Machine-learning estimates.

crystal, symmetry, theory, square of the largest thickness-shear coupling factor k [%]
Cd4BeO5, I-4, ML-DFT (r2SCAN), 16.4
Cs2GeF6, P6_3mc, ML-DFT (r2SCAN), 0.0
KLiErTlCd2S5, I-42m, ML-DFT (r2SCAN), 4.4
NaBaP, P6_3mc, ML-r2SCAN+rVV10 and r2SCAN, 0.8
KCuGa2Te2Se2, C2, ML-r2SCAN+rVV10 and r2SCAN, 1.4
LiTi2N3, Cmc2_1, ML-DFT (r2SCAN), 9.1
MgTa6In6Sb3Rh9Au2, I222, ML-DFT (r2SCAN), 0.8
Y(ClCO2)3, R3m, ML-DFT (r2SCAN), 2.5
AsSe2, P21, ML-r2SCAN+rVV10 and r2SCAN, 1.0
NaSnAs, P6_3mc, ML-r2SCAN+rVV10 and r2SCAN, 1.4
As2Te2O9, P3m1, ML-DFT (r2SCAN), 3.1
Mg3Ge3SbAs2P3, Cc, ML-DFT (r2SCAN), 0.3